Crystal; Symmetry; Functional; Hole DOS effective mass [m0]
MnAs4O12; Pbcn; ML-r2SCAN+U; 10.6